# Predictions of a model fitted to DFT for real and hypothetical materials (not calculations)

When CaScPd2 in P4/mmm is calculated with ML-DFT-r2SCAN, the product of electrical resistivity ρ and carrier mean free path λ is 11.4 ×10⁻¹⁶ Ω m². When monoclinic AgHgInSe3 (silver mercury indium selenide) in Cm is calculated with ML-r2SCAN+rVV10, the C12 is 34 GPa.